Machine-learning estimates, not calculations

Calculations on germanium-vacancy-assisted migration of germanium-site selenium in Ge (-2 charge state) with ML-predicted r2SCAN yield a migration barrier of 1.3 eV. With ML-predicted HSE06, we obtain for Co_{i} migration in tetragonal TiO2 [I4_1/amd, tetragonal] (anatase, +1 charge state) a migration barrier of 0.82 eV. Calculations on vanadium migration by the interstitial mechanism in BAs [F-43m] (zinc-blende, charge +2) with surrogate r2SCAN yield a migration barrier of 2.73 eV. With surrogate r2SCAN, we obtain for vanadium migration by the interstitial mechanism in CaF2 [Fm-3m] (fluorite-type, charge +5) a migration barrier of 2.82 eV. Calculations on Sn migration by the vacancy mechanism in TaC [Fm-3m] (rock-salt, on C's site, paired with a vacancy of C) with surrogate r2SCAN yield a migration barrier of 4.86 eV. Calculations on Sb_{i} migration in monoclinic Ga2O3 [C2/m, monoclinic] (β-phase, +1 charge state) with ML-predicted r2SCAN yield a migration barrier of 0.62 eV. Calculations on oxygen-vacancy-assisted migration of oxygen-site nitrogen in monoclinic HfO2 [P2_1/c, monoclinic] (monoclinic, -1 charge state) with surrogate r2SCAN yield a migration barrier of 3.05 eV. With ML-r2SCAN, we obtain for zirconium-vacancy-assisted migration of zirconium-site ruthenium in cubic ZrN [Fm-3m, cubic] (rock-salt) a migration barrier of 3.74 eV.